# Neural-network predictions for possibly hypothetical materials (not first-principles results)

Hg₂₇Te₁₉Se₈ in #216 was studied in ML-r2SCAN+rVV10, where its G-modulus equals 12 GPa. Within ML-r2SCAN+rVV10, CuC₂N₃H₂ in #2 is found to have a G-modulus of 12 GPa. MnV₄S₈ in #216 was studied in ML-r2SCAN+rVV10, where its G-modulus equals 39 GPa. Within ML-DFT-r2SCAN, Sr2ZnO3 in C2/c is found to have a G-modulus of 45 GPa. Within ML-DFT-r2SCAN, DyMo₂SbO₉ in #15 is found to have a G-modulus of 29 GPa. Within ML-DFT-r2SCAN, RaMg3Ga in P21/m is found to have a G-modulus of 17 GPa. Zr2RhB6 in R-3 was studied in ML-DFT-r2SCAN, where its G-modulus equals 164 GPa. Li₃Sc₃MgNi₄Ga₄ in #1 was studied in ML-DFT-PBEsol, where its G-modulus equals 46 GPa. Ta₃Ti₁₈Al₈Fe₃ in #25 was studied in ML-DFT-r2SCAN, where its G-modulus equals 67 GPa. Cu₆₃Sb in #225 was studied in ML-DFT-r2SCAN, where its G-modulus equals 51 GPa. Within ML-r2SCAN+rVV10, ZrIrP in #62 is found to have a G-modulus of 118 GPa. InPO₄ in #144 was studied in ML-r2SCAN+rVV10, where its G-modulus equals 22 GPa.